In0.5625Ga0.4375As0.1875P0.8125/In0.625Ga0.375As0.8125P0.1875 on InP(001) / ML-HSE06+SOC (remark: this method failed a lab check) / hole barrier from the first layer into the second layer: -0.16 eV